Surrogate-model predictions

Within ML-estimated HSE06, the F_O-P_Mg pair in rock-salt MgO (remark: shallow levels aren't counted) is found to have an energy of the +4/+2 transition above the valence band top of 2.36 eV.

Within surrogate HSE06, substitutional N on the O site next to the O_i defect in HfZrO4 (Pc) (an ordered alloy) (remark: shallow levels aren't counted) is found to have a E(+3/+2) − E_VBM of 1.83 eV.

Al on Hf's site next to Sr on Hf's site in HfO2 (Pca21) was studied in ML-predicted HSE06 (remark: shallow levels aren't counted), where its transition level above valence band (-1/-3) equals 1.87 eV.

A nearest-neighbor pair of interstitial fluorine and calcium replacing an indium atom in zinc-blende InP was studied in ML-estimated HSE06 (remark: shallow levels aren't counted), where its transition level above valence band (0/-2) equals 0.7 eV.

Within estimated HSE06, a nearest-neighbor pair of a K interstitial and interstitial Be in zinc-blende GaAs (F-43m) (remark: shallow levels aren't counted) is found to have a ε(+3/+1) referenced to the valence band edge of 0.64 eV.

Mn on Ga's site next to Re on Ga's site in beta-Ga2O3 (C2/m) was studied in estimated HSE06 (remark: shallow levels aren't counted), where its ε(0/-1) − E_V equals 4.03 eV.

Within ML-estimated HSE06, magnesium replacing a zirconium atom next to selenium in place of one oxygen atom in m-ZrO2 (remark: shallow levels aren't counted) is found to have a E(+2/0) − E_VBM of 1.69 eV.

Within ML-predicted HSE06, Li substituting for Be paired with substitutional S on the O sublattice in wurtzite BeO (remark: shallow levels aren't counted) is found to have an energy of the +1/0 transition above the valence band top of 2.12 eV.

Within ML-estimated HSE06, the Mg_Ge-Se_O complex in hexagonal GeO2 (remark: shallow levels aren't counted) is found to have a +2/+1 level, VBM-referenced of 1.91 eV.

Within ML-HSE06, the first-neighbour pair formed by substitutional Ge on the Y site and P occupying one O site in bixbyite Y2O3 (remark: shallow levels aren't counted) is found to have a transition level above valence band (0/-2) of 4.2 eV.

Within ML-estimated HSE06, the first-neighbour pair formed by Ag occupying one C site and In on the Si sublattice in 3C-SiC (F-43m) (remark: shallow levels aren't counted) is found to have a transition level for +2/+1 relative to the VBM of 0.18 eV.

Within ML-estimated HSE06, the Cu_Ga substitutional defect immediately neighbouring C on the Sb sublattice in zinc-blende GaSb (F-43m) (remark: shallow levels aren't counted) is found to have a transition level above valence band (-2/-3) of 0.49 eV.